Machine-learning estimates, not calculations

compound; functional; remark; interface separation energy [J/m²]
bismuth ferrite (11-20)/Bi2Al4O9(010); estimated r²SCAN+rVV10; -; 0.83
ruthenium aluminide (110)/Ba2BiSbO6(11-20); estimated r²SCAN+rVV10; this method failed a lab check: work of separation; 2.38